Estimated by a model fitted to DFT

Compound & Theory & Remark & Work of separation [J/m²] \\
\hline
CsCl-type SmRh(110)/cuprite Cu$_{2}$O(110) junction & ML-estimated r2SCAN+rVV10 & this method failed a lab check: work of separation & 2.82 \\
TiAl(101) on MgF2(101) (rutile structure) & ML-estimated r2SCAN+rVV10 & this method failed a lab check: a work of adhesion's change between two substrates & 0.64 \\
tetragonal ZnSiAs$_{2}$(100)/cubic Si(110) junction & ML-estimated r2SCAN+rVV10 & - & 1.56 \\
Cu$_{3}$Au(111)/Ga-terminated 211 MAX-structured Ti$_{2}$GaC(0001) & ML-estimated r2SCAN+rVV10 & this method has passed no lab check, and failed one on pairs that react & 2.85 \\